Machine-learning estimates, not calculations

{"formula": "monoclinic zirconium dioxide", "case": "Si–As complex (Si(O)–As(Zr))", "xc": "ML-predicted DFT-HSE06", "Eb (> 0 is attractive) for As(Zr)⁻¹ + Si(O)⁰ ⇌ (As(Zr)–Si(O))⁻¹ [eV]": 2.61}